# Approximate values from a learned model

ML-r2SCAN+rVV10 shifted to the HSE06 gap run on triclinic C13H13ClSr4O (P-1) finished: ν_d = 25